Estimated by a model fitted to DFT

diamond cubic silicon in Fd-3m, no. 227, Pd_Si–Se_Si pair by ML-estimated hybrid DFT (HSE06) (remark: shallow levels aren't counted) => transition level ε(+1/+2) measured from the VBM 0.26 eV
zinc-blende gallium phosphide in F-43m, no. 216, As diffusing interstitially, +1 charge state by ML-predicted hybrid DFT (HSE06) => migration barrier 0.66 eV
monoclinic hafnia, F_O–Nb_Hf pair by surrogate hybrid DFT (HSE06) => Eb for (F_O-Nb_Hf)⁺¹ from F_O⁺¹ + Nb_Hf⁰ (positive if bound) 0.04 eV
ZnO in P63mc, As migration by the interstitial mechanism, wurtzite, charge -1 by ML-DFT (r2SCAN) => migration barrier 1.05 eV
alpha-aluminum oxide in R-3c, no. 167, Li_Al–N_i pair by surrogate hybrid DFT (HSE06) (remark: shallow levels aren't counted) => transition level ε(−3/−2) measured from the VBM 4.84 eV
beta-silicon nitride, As_N–Sn_Si pair by ML-predicted hybrid DFT (HSE06) => Eb for neutral defects (positive if bound) 0.09 eV
cubic boron nitride, Sn_B–Ta_B pair by surrogate hybrid DFT (HSE06) => Eb for (Sn_B-Ta_B)⁺³ from Sn_B⁺¹ + Ta_B⁺² (positive if bound) -1.35 eV
diamond-cubic Ge in Fd-3m, In on Ge's site next to Ti on Ge's site by estimated hybrid DFT (HSE06) => Eb for neutral defects (positive if bound) 0.02 eV
rhombohedral LAO, P_La–V_La pair by ML-predicted hybrid DFT (HSE06) => Eb for (P_La-V_La)⁻⁵ from P_La⁻² + V_La⁻³ (positive if bound) -0.42 eV
zinc-blende AlAs in F-43m, Be on Al's site next to P on As's site by ML-hybrid DFT (HSE06) => Eb for (Be_Al-P_As)⁻¹ from Be_Al⁻¹ + P_As⁰ (positive if bound) 0.05 eV
hexagonal gallium nitride, Sc_Ga–Co_i pair by ML-predicted hybrid DFT (HSE06) => Eb for (Sc_Ga-Co_i)⁺³ from Sc_Ga⁰ + Co_i⁺³ (positive if bound) 0.22 eV
baddeleyite (zirconium dioxide), V_Zr–Mn_i pair by ML-hybrid DFT (HSE06) (remark: shallow levels aren't counted) => transition level ε(−2/−1) measured from the VBM 3.01 eV